Surrogate-model predictions

* tetragonal PaAs2(001)/rock-salt TbTe(100) stack: ML-r2SCAN+rVV10 work of separation per unit area 0.92 J m-2
* fcc Rh(110)/Mn5Si3-type Y5Si3(0001) stack: ML-r2SCAN+rVV10 work of separation per unit area 4.39 J m-2
* P63/m Ti3Se4(10-10) on Pmmn Cu3Al(100): ML-r2SCAN+rVV10 work of separation per unit area 1.41 J m-2
* fcc Rh(111)/trigonal Ta2C(0001) stack: ML-r2SCAN+rVV10 work of separation per unit area 6.32 J m-2
* β-Mo2N(001)/tetragonal Nb4N5(001) stack: ML-r2SCAN+rVV10 work of separation per unit area 4.21 J m-2
* tetragonal FePd(101)/hexagonal Si3N4(10-10) stack: ML-r2SCAN+rVV10 (remark: this method failed a lab check: work of separation) work of separation per unit area 2.46 J m-2
* Pm-3m NbRh3(111) on Fd-3m C(111): ML-r2SCAN+rVV10 (remark: this method failed a lab check: work of separation) work of separation per unit area 5.21 J m-2
* Cu3Au(111) on CoSi2(111) (fluorite structure): ML-r2SCAN+rVV10 (remark: this method has passed no lab check, and failed one on pairs that react) interface separation energy 2.84 J m-2
* monoclinic Pt3Si(110)/hexagonal Na3Sb(10-10) stack: ML-r2SCAN+rVV10 (remark: this method failed a lab check: work of separation) work of separation per unit area 1.36 J m-2
* Fm-3m Cu(111) on Fd-3m LaPt2(111): ML-r2SCAN+rVV10 work of separation per unit area 2.81 J m-2
* cubic RbGeI3(110)/tetragonal SnO2(100) stack: ML-r2SCAN+rVV10 work of separation per unit area 0.58 J m-2
* Pnma Sr3SiO(010) on I4/mmm Ca4As2O(001): ML-r2SCAN+rVV10 work of separation per unit area 0.89 J m-2
* cubic Pd3Sn(110)/cubic Fe(100) stack: ML-r2SCAN+rVV10 work of separation per unit area 3.54 J m-2
* orthorhombic Si2N2O(100)/rhombohedral Al2O3(0001) stack: ML-r2SCAN+rVV10 work of separation per unit area 1.2 J m-2
* HfSi2(111) with an Ag(111) overlayer: ML-r2SCAN+rVV10 (remark: this method has passed no lab check, and failed one on pairs that react) interface separation energy 2 J m-2
* C2/m NbAs2(001) on Immm Nb3B4(001): ML-r2SCAN+rVV10 work of separation per unit area 3.99 J m-2
* P42/mnm MoO2(100) on Pbca PdS2(001): ML-r2SCAN+rVV10 (remark: this method failed a lab check: work of separation) work of separation per unit area 0.29 J m-2
* P63/mmc InSe(0001) on P-3m1 SrZn2P2(0001): ML-r2SCAN+rVV10 work of separation per unit area 0.48 J m-2
* hexagonal LaCu2(10-10)/rhombohedral Ga2O3(0001) stack: ML-r2SCAN+rVV10 (remark: this method failed a lab check: work of separation) work of separation per unit area 2.81 J m-2
* YSi(111) with a CuPd(110) overlayer: ML-r2SCAN+rVV10 (remark: this method has passed no lab check, and failed one on pairs that react) interface separation energy 3.03 J m-2
* cubic HoTe(100)/cubic TiN(100) stack: ML-r2SCAN+rVV10 work of separation per unit area 1.05 J m-2
* hexagonal Mg(10-11)/tetragonal MnIr(110) stack: ML-r2SCAN+rVV10 work of separation per unit area 3.06 J m-2
* Mo-terminated Mo2B(001) with an Ir(001) overlayer: ML-r2SCAN+rVV10 (remark: this method has passed no lab check, and failed one on pairs that react) interface separation energy 6.32 J m-2
* AlB2-type ThNi2(0001)/hexagonal Ta2GaC(0001) stack: ML-r2SCAN+rVV10 work of separation per unit area 5.21 J m-2
* orthorhombic TiSi(210)/tetragonal CoPt(001) stack: ML-r2SCAN+rVV10 work of separation per unit area 4.13 J m-2
* tetragonal PdS(001)/rhombohedral RbPrSe2(10-14) stack: ML-r2SCAN+rVV10 work of separation per unit area 0.97 J m-2
* AlB2-type ThNi2(10-10)/tetragonal MoSi2(110) stack: ML-r2SCAN+rVV10 work of separation per unit area 4.18 J m-2
* AlB2-type ThNi2(0001)/cubic YPt3(110) stack: ML-r2SCAN+rVV10 work of separation per unit area 4.49 J m-2
* orthorhombic Pd3S(001)/trigonal Nd2O2S(0001) stack: ML-r2SCAN+rVV10 (remark: this method failed a lab check: work of separation) work of separation per unit area 1.21 J m-2
* rhombohedral MoB2(10-14)/pyrite-type CuS2(110) stack: ML-r2SCAN+rVV10 work of separation per unit area 2.61 J m-2
* P4/mbm V3B2(100) on P42/mnm GeO2(100): ML-r2SCAN+rVV10 (remark: this method failed a lab check: work of separation) work of separation per unit area 3.42 J m-2
* antifluorite Na2Te(111)/columbite CaNb2O6(100) stack: ML-r2SCAN+rVV10 work of separation per unit area 1.14 J m-2